Neural-network predictions for known or invented materials.

formula & symmetry & functional & ρ$_0$ × λ [×10⁻¹⁶ Ω m²] \\
\hline
Nb$_2$Ga$_{15}$Si$_5$W$_8$ & No. 139 & ML-r2SCAN & 32 \\
Ca$_2$AgGa$_6$ & No. 12 & ML-r2SCAN & 16 \\
NbPt$_5$Al & No. 147 & ML-r2SCAN & 48 \\
Ti$_3$B$_2$As & No. 194 & ML-r2SCAN & 12 \\
Fe$_4$CoRhSi$_2$ & No. 115 & ML-r2SCAN & 12 \\
ZnSc4Zr5 & Ima2 & ML-r2SCAN & 24 \\
MgFe$_3$Co$_4$ & No. 47 & ML-r2SCAN & 14 \\
Nb$_2$C$_3$S$_3$ & No. 2 & ML-r2SCAN & 43 \\
YAu$_6$In$_5$ & No. 12 & ML-r2SCAN & 17 \\
Li$_2$Ti$_3$V$_3$Ga$_6$Bi$_4$O$_{24}$ & No. 166 & ML-r2SCAN+U & 233 \\
Th$_{18}$V$_4$Ge$_3$Bi$_3$P$_7$ & No. 160 & ML-r2SCAN & 47 \\
Sc$_5$VNi$_6$ & No. 65 & ML-r2SCAN & 12 \\
Ta$_8$W$_7$As$_4$ & No. 139 & ML-r2SCAN & 19 \\
ScTe & No. 225 & ML-r2SCAN+rVV10 & 12 \\
Y3CuSe & Cmcm & ML-r2SCAN & 28 \\
SrCa2Sc2Si2 & Immm & ML-r2SCAN & 43 \\
Mg$_3$Zn$_8$Ti & No. 156 & ML-r2SCAN & 23 \\
LiCaB$_{10}$ & No. 59 & ML-r2SCAN & 40 \\
Hf4TiRh5 & P4/mmm & ML-r2SCAN & 8 \\
Co$_6$CdAl$_5$ & No. 65 & ML-r2SCAN & 21 \\
In$_8$Cu$_3$Ag$_2$Pd$_3$Rh$_2$ & No. 82 & ML-r2SCAN & 14 \\
Y$_5$AsSe$_4$ & No. 71 & ML-r2SCAN & 13 \\
Y$_2$Ru$_2$Si$_2$H & No. 12 & ML-r2SCAN & 22 \\
EuPtSn & No. 189 & ML-r2SCAN & 24 \\